Estimates, from a fitted model

For each compound: ML-estimated static dielectric constant; ML-estimated bandgap [electron-volts]; ML-estimated Debye temperature [kelvins]; ML-estimated thermal conductivity [W/(cm K)]; ML-estimated rigidity modulus [GPa]
barium beryllium selenide (Ba3BeSe4): 12 2.98 212 0.0129 22.8
CuS2O7: 5.4 3.22 318 0.0312 16.8
gallium indium antimonide (Ga0.96In0.04Sb): 16 0.66 266 0.144 32.4
lithium holmium tungsten oxide (LiHoW3O8) (P3m1, no. 156): 16 1.58 403 0.0423 74
zinc silicide (Zn2Si): 20 0.90 413 0.085 51
Ba0.6Ca0.4ZrO3: 47 5.07 538 0.0308 93
Ag0.9AuBa4Na0.1O6: 16 2.38 256 0.0127 35.0
BrCaCl: 6.6 6.88 206 0.0180 10.9
Zn4P2O9: 7.4 5.44 384 0.0322 29.2
NdSbO4: 15 3.99 421 0.0478 63
strontium tantalum niobium oxide (Sr5Ta1.24Nb2.76O15): 38 4.02 420 0.0139 65
LiReH2O3: 7.6 3.47 298 0.0188 19.3
Zr0.9Ge0.1S2: 27 1.78 287 0.0338 24.9
Zr2LiP3S12: 10 2.30 248 0.0189 13.7
europium titanium chromium oxide (EuTiCrO5): 23 2.30 510 0.0353 86
yttrium indium sulfide (YIn3S4): 20 1.59 230 0.0159 21.8
NaBiTe2S6 (Pbca, no. 61): 27 1.43 188 0.0079 13.4
bismuth yttrium oxide (Bi1.3Y0.7O3): 28 2.88 301 0.0177 41.2
Hf0.2Sn0.8O2 (P42/mnm): 14 4.18 535 0.303 102
indium erbium oxide (In0.6Er1.4O3): 11 4.30 392 0.067 66
Ag2MgSiO4: 8 2.90 291 0.0130 22.3
Ba2ZnGe2Te7: 12 0.95 162 0.0063 13.0
SI: 6.1 2.29 117 0.0142 5.3
aluminum silver copper selenide (AlAg0.1Cu0.9Se2): 8 2.67 268 0.0200 27.2